crystal	symmetry	method	result
triclinic La₄MgW₃O₁₂	P1̄	ML-HSE06	electronic permittivity 5.41
RbSn2MoF8	P-1	ML-HSE06	electronic permittivity 2.75
monoclinic Sr₂MgMoO₆	P2₁/c	ML-r2SCAN	electronic permittivity by r2SCAN 4.44
Tm3Sc5O12	Ia-3d	ML-HSE06+D3	electronic permittivity 3.76
monoclinic PtPdO₂F₂	P2/c	ML-HSE06	electronic permittivity 5.47
Sr2Ca2Lu2MgO8	P1	ML-r2SCAN	electronic permittivity 3.71
orthorhombic NaSr₂LiLa₂Se₆	Cmcm	ML-r2SCAN and r2SCAN+rVV10	electronic permittivity 5.35
triclinic Rb₂KSbSe₄	P1	ML-r2SCAN	electronic permittivity by r2SCAN 4.05
rhombohedral BaSnTe₂	R3̄m	ML-r2SCAN	electronic permittivity by r2SCAN 10.3
orthorhombic MgBeTe₂	Pna2₁	ML-r2SCAN	electronic permittivity by r2SCAN 5.94
triclinic C₁₃H₁₀INO₄	P1̄	ML-HSE06	electronic permittivity 3.11
Sr4V2O9	P-3c1	ML-HSE06	electronic permittivity 3.91
trigonal Fe₈Ti₃O₁₈	P3	ML-HSE06	electronic permittivity 5.74
monoclinic Rb₄Fe₂O₅	C2/c	ML-r2SCAN and HSE06	electronic permittivity 3.04
cubic ZnZrF₆	Fm3̄m	ML-HSE06	electronic permittivity 2.02
orthorhombic Ba₃BiAs	Pmmn	ML-r2SCAN and r2SCAN+rVV10	electronic permittivity 9.3